Surrogate-model predictions (not calculations).

Sr3Y on amorphous ZrO2 was studied in ML-r2SCAN (remark: a learned potential made the glass), where its work of adhesion W_ad for rigid separation equals 3.5 J m⁻².
NiZr on amorphous HfO2 was studied in ML-r2SCAN (remark: a learned potential made the glass), where its work of adhesion W_ad for rigid separation equals 3.3 J m⁻².
the Be₃Mn/amorphous HfO₂ interface was studied in ML-r2SCAN (remark: a learned potential made the glass), where its work of adhesion W_ad for rigid separation equals 3.2 J m⁻².
Within ML-r2SCAN, the crystalline HfC/amorphous HfSiO₄ interface (remark: a learned potential made the glass) is found to have a work of adhesion W_ad for rigid separation of 1.2 J m⁻².
Within ML-r2SCAN, the Re₃Ti/amorphous Al₂O₃ interface (remark: a learned potential made the glass) is found to have a work of adhesion W_ad for rigid separation of 2.9 J m⁻².
the crystalline Ta₃TiN₄/amorphous Al₂O₃ interface, interfacial oxygen 7 nm⁻² was studied in ML-r2SCAN (remark: a learned potential made the glass), where its work of adhesion W_ad for rigid separation equals 3.9 J m⁻².
the largely disordered AlZn/amorphous HfO₂ interface, interfacial oxygen 7 nm⁻² was studied in ML-r2SCAN (remark: a learned potential made the glass), where its work of adhesion W_ad for rigid separation equals 4.0 J m⁻².
crystalline PdRu on amorphous Al2O3 was studied in ML-r2SCAN (remark: a learned potential made the glass), where its work of adhesion W_ad for rigid separation equals 1.2 J m⁻².
Within ML-r2SCAN, the Zr₃Ta/amorphous HfO₂ interface (remark: a learned potential made the glass) is found to have a work of adhesion W_ad for rigid separation of 3.7 J m⁻².
Within ML-r2SCAN, the Ni₃Mn/amorphous Al₂O₃ interface (remark: a learned potential made the glass) is found to have a work of adhesion W_ad for rigid separation of 1.5 J m⁻².
Sn3Pt on amorphous HfSiO4 was studied in ML-r2SCAN (remark: a learned potential made the glass), where its work of adhesion W_ad for rigid separation equals 0.2 J m⁻².
Within ML-r2SCAN, the CaPt/amorphous HfO₂ interface, interfacial oxygen 7 nm⁻² (remark: a learned potential made the glass) is found to have a work of adhesion W_ad for rigid separation of 3.1 J m⁻².
Within ML-r2SCAN, the largely disordered Al₃Hf/amorphous ZrO₂ interface, interfacial oxygen 7 nm⁻² (remark: a learned potential made the glass) is found to have a work of adhesion W_ad for rigid separation of 3.3 J m⁻².
Within ML-r2SCAN, the Zn₃Ba/amorphous HfO₂ interface (remark: a learned potential made the glass) is found to have a work of adhesion W_ad for rigid separation of 1.8 J m⁻².
the AuRe/amorphous HfO₂ interface, interfacial oxygen 7 nm⁻² was studied in ML-r2SCAN (remark: a learned potential made the glass), where its work of adhesion W_ad for rigid separation equals 2.5 J m⁻².
Within ML-r2SCAN, the Ti/amorphous ZrO₂ interface, interfacial oxygen 4.5 nm⁻² (remark: a learned potential made the glass) is found to have a work of adhesion W_ad for rigid separation of 4.4 J m⁻².
the NiZr/amorphous Al₂O₃ interface, interfacial oxygen 7 nm⁻² was studied in ML-r2SCAN (remark: a learned potential made the glass), where its work of adhesion W_ad for rigid separation equals 2.9 J m⁻².
the crystalline Ag₃Ta/amorphous HfSiO₄ interface, interfacial oxygen 2 nm⁻² was studied in ML-r2SCAN (remark: a learned potential made the glass), where its work of adhesion W_ad for rigid separation equals 1.5 J m⁻².
Within ML-r2SCAN, the Rh₃Ta/amorphous HfO₂ interface (remark: a learned potential made the glass) is found to have a work of adhesion W_ad for rigid separation of 2.1 J m⁻².
the Bi₃Ga/amorphous HfO₂ interface was studied in ML-r2SCAN (remark: a learned potential made the glass), where its work of adhesion W_ad for rigid separation equals 0.4 J m⁻².
the Al₃Ca/amorphous Al₂O₃ interface was studied in ML-r2SCAN (remark: a learned potential made the glass), where its work of adhesion W_ad for rigid separation equals 1.7 J m⁻².
the AlCr/amorphous SiO₂ interface was studied in ML-r2SCAN (remark: a learned potential made the glass), where its work of adhesion W_ad for rigid separation equals 0.7 J m⁻².
Within ML-r2SCAN, the HfPb/amorphous HfO₂ interface, interfacial oxygen 4.5 nm⁻² (remark: a learned potential made the glass) is found to have a work of adhesion W_ad for rigid separation of 3.4 J m⁻².
Within ML-r2SCAN, the crystalline La₃Ir/amorphous HfO₂ interface, interfacial oxygen 4.5 nm⁻² (remark: a learned potential made the glass) is found to have a work of adhesion W_ad for rigid separation of 3.5 J m⁻².
Within ML-r2SCAN, the CaHf/amorphous HfSiO₄ interface (remark: a learned potential made the glass) is found to have a work of adhesion W_ad for rigid separation of 2.6 J m⁻².
crystalline Zr on amorphous Al2O3 was studied in ML-r2SCAN (remark: a learned potential made the glass), where its work of adhesion W_ad for rigid separation equals 4.0 J m⁻².
Within ML-r2SCAN, the crystalline V₃Zr/amorphous Al₂O₃ interface (remark: a learned potential made the glass) is found to have a work of adhesion W_ad for rigid separation of 3.9 J m⁻².
Within ML-r2SCAN, the crystalline WZrN₂/amorphous HfO₂ interface, interfacial oxygen 4.5 nm⁻² (remark: a learned potential made the glass) is found to have a work of adhesion W_ad for rigid separation of 4.6 J m⁻².
the crystalline TaLaN₂/amorphous HfO₂ interface, interfacial oxygen 7 nm⁻² was studied in ML-r2SCAN (remark: a learned potential made the glass), where its work of adhesion W_ad for rigid separation equals 3.9 J m⁻².
the Zn₃Ta/amorphous HfO₂ interface was studied in ML-r2SCAN (remark: a learned potential made the glass), where its work of adhesion W_ad for rigid separation equals 1.2 J m⁻².
the crystalline NbVC₂/amorphous ZrO₂ interface was studied in ML-r2SCAN (remark: a learned potential made the glass), where its work of adhesion W_ad for rigid separation equals 1.5 J m⁻².
the crystalline AlMo/amorphous HfO₂ interface, interfacial oxygen 2 nm⁻² was studied in ML-r2SCAN (remark: a learned potential made the glass), where its work of adhesion W_ad for rigid separation equals 2.7 J m⁻².